Values estimated by a neural network for possibly hypothetical materials (not simulated directly):

Fe(110) on Mo-ended Mo3Si(110) (A15 structure) / ML-r2SCAN+rVV10 (remark: this method failed a lab check) / interfacial work of separation 4.56 J m-2
MnZn₅ in No. 65, (131) face / ML-DFT (r2SCAN) / adsorption energy of OOH calculated with the r²SCAN functional 3.37 eV